Machine-learning estimates, not calculations

We ran surrogate HSE on interstitial Be next to interstitial Ni in monoclinic HfO2 [P21/c] and found that its binding energy (positive if they attract) (Be_i(0) + Ni_i(0) → Be_i–Ni_i(0)) is 0.55 eV.